Estimated by a model fitted to DFT

At the surrogate r2SCAN+rVV10 level, the hexagonal VP(10-10)/TiSi2(001) (Cmcm) interface shows a work of separation of 2.21 J/m².
According to surrogate r2SCAN+rVV10, P4/nmm BiOBr(001) on P4/nmm WO3(001) has a work of separation of 0.24 J/m².
At the surrogate r2SCAN+rVV10 level, the monoclinic Ir4Si5(001)/cubic LaPd3(110) interface shows a work of separation of 3.74 J/m².
At the surrogate r2SCAN+rVV10 level, the B1 LiF(100)/tetragonal PbTiO3(100) interface shows a work of separation of 1.31 J/m².
At the surrogate r2SCAN+rVV10 level, the face-centered cubic Ni(111)/foordite SnNb2O6(100) interface (remark: this method failed a lab check: work of separation) shows a work of separation of 1.11 J/m².
According to surrogate r2SCAN+rVV10, the bcc Cs(100)/orthorhombic CaCl2(110) interface (remark: this method failed a lab check: work of separation) has a work of separation of 0.3 J/m².
According to surrogate r2SCAN+rVV10, Sb(0001) on Ti2N(111) (anti-rutile structure) (remark: this method has passed no lab check, and failed one on pairs that react) has a work of separation of 1.47 J/m².
At the surrogate r2SCAN+rVV10 level, the orthorhombic Cr3C2(001)/full-Heusler Co2FeAl(110) interface shows a work of separation of 4.7 J/m².